Machine-learning estimates, not calculations

At the ML-DFT-HSE06 level, Be on Al's site next to Mg on Al's site in θ-Al2O3 [C2/m] (remark: shallow levels aren't counted) shows a transition level below conduction band (+1/0) of 6.24 eV. According to ML-estimated DFT-HSE06, interstitial vanadium diffusion in GeO2 [P42/mnm] (rutile, net charge +4) has a migration barrier of 0.9 eV. At the ML-predicted DFT-r2SCAN level, interstitial zirconium diffusion in Si [Fd-3m] (diamond-cubic, net charge 0) shows a migration barrier of 2.28 eV. According to ML-DFT-HSE06, the palladium-lithium pair (Pd(C)–Li(i)) in 4H-SiC [P63mc] (remark: shallow levels aren't counted) has a transition level above valence band (0/-1) of 2.19 eV. According to ML-DFT-HSE06, the barium-nitrogen pair (BaIn–NO) in bixbyite In2O3 has a binding energy (positive if they attract) (Ba_In(-1) + N_O(+4) → Ba_In–N_O(+3)) of 2.02 eV. At the estimated DFT-HSE06 level, the beryllium-sodium pair (Be(Hf)–Na(i)) in polar orthorhombic HfO2 [Pca21] (remark: shallow levels aren't counted) shows a transition level above valence band (+2/+1) of 0.64 eV. At the ML-estimated DFT-HSE06 level, the niobium-tungsten pair (NbSn–WSn) in cassiterite (SnO2) shows a binding energy (positive if they attract) (Fermi level at mid-gap) of -0.49 eV. At the ML-predicted DFT-HSE06 level, Ga on O's site next to Zn on Ga's site in beta-Ga2O3 [C2/m] shows a binding energy (positive if they attract) (between neutral defects) of 3.01 eV. At the ML-estimated DFT-HSE06 level, the arsenic-copper pair (AsTi–CuTi) in anatase TiO2 [I41/amd] (remark: shallow levels aren't counted) shows a transition level above valence band (+2/+1) of 0.6 eV. At the estimated DFT-HSE06 level, the calcium-copper pair (CaLa–CuLa) in rhombohedral LaAlO3 (remark: shallow levels aren't counted) shows a transition level above valence band (+1/0) of 0.42 eV. At the estimated DFT-HSE06 level, the magnesium-tungsten pair (MgZr–WZr) in baddeleyite (ZrO2) (remark: shallow levels aren't counted) shows a transition level above valence band (-2/-3) of 5.16 eV. According to ML-predicted DFT-HSE06, the beryllium-tellurium pair (BeAl–TeN) in wurtzite AlN (remark: shallow levels aren't counted) has a transition level above valence band (+3/+2) of 0.21 eV. According to ML-estimated DFT-HSE06, the chromium-chromium pair (Cr(i)–Cr(i)) in α-SnO has a binding energy (positive if they attract) (Fermi level at mid-gap) of 0.52 eV. According to ML-DFT-HSE06, Hf on Sc's site next to Zr on Sc's site in cubic Sc2O3 [Ia-3] has a binding energy (positive if they attract) (Hf_Sc(+1) + Zr_Sc(-1) → Hf_Sc–Zr_Sc(0)) of 0.5 eV. At the ML-estimated DFT-HSE06 level, the hydrogen-nitrogen pair (HC–NC) in C [Fd-3m] shows a binding energy (positive if they attract) (H_C(-1) + N_C(+1) → H_C–N_C(0)) of 2.58 eV. According to ML-predicted DFT-HSE06, interstitial hafnium diffusion in WSe2 [P63/mmc] (bulk 2H, singly positive) has a migration barrier of 1.9 eV. At the estimated DFT-r2SCAN level, interstitial titanium diffusion in BAs [F-43m] (zinc-blende, doubly positive) shows a migration barrier of 2.64 eV. According to ML-estimated DFT-HSE06, the strontium-iron pair (Sr(Ga)–Fe(i)) in alpha-GaN has a binding energy (positive if they attract) (Fermi level at mid-gap) of 0.79 eV. At the surrogate DFT-HSE06 level, As on O's site next to Ca on Hf's site in HfZrO4 [Pc] (an ordered alloy) (remark: shallow levels aren't counted) shows a transition level above valence band (+1/-1) of 2.62 eV. According to estimated DFT-HSE06, Y on Si's site next to interstitial Na in β-Si3N4 [P63/m] has a binding energy (positive if they attract) (Y_Si(-1) + Na_i(-1) → Y_Si–Na_i(-2)) of 0.14 eV. At the ML-predicted DFT-HSE06 level, the antimony-nickel pair (Sb(La)–Ni(i)) in hexagonal La2O3 [P-3m1] shows a binding energy (positive if they attract) (Sb_La(+2) + Ni_i(0) → Sb_La–Ni_i(+2)) of 0.8 eV. According to estimated DFT-HSE06, interstitial Li next to interstitial Na in zinc-blende GaAs [F-43m] has a binding energy (positive if they attract) (Li_i(+1) + Na_i(+1) + 2 e⁻ → Li_i–Na_i(0)) of -0.05 eV. At the ML-predicted DFT-HSE06 level, the hafnium-magnesium pair (HfO–MgSi) in zircon-type HfSiO4 (remark: shallow levels aren't counted) shows a transition level above valence band (0/-1) of 5.08 eV. According to ML-predicted DFT-HSE06, the yttrium-manganese pair (Y(Zn)–Mn(i)) in wurtzite ZnO [P63mc] has a binding energy (positive if they attract) (Y_Zn(+1) + Mn_i(+2) → Y_Zn–Mn_i(+3)) of -0.98 eV.